Rough figures, taken from calculations and perturbed at random

According to approximate HSE06, Mg on Hf's site next to Zr on Hf's site in monoclinic HfO2 [P21/c] (remark: the host may rearrange around Mg_Hf–Zr_Hf(+1); a lower state of Mg_Hf–Zr_Hf(+1) may be missing; the host may rearrange around Mg_Hf(+1)) has a binding energy E_b for (Mg_Hf-Zr_Hf)• from Mg_Hf• + Zr_Hf× (isolated defects minus complex) of 0.33 eV.
At the approximate HSE06 level, As on Si's site next to interstitial Si in diamond cubic Si [Fd-3m] shows a binding energy E_b for (As_Si-Siᵢ)••• from As_Si• + Siᵢ•• (isolated defects minus complex) of -0.74 eV.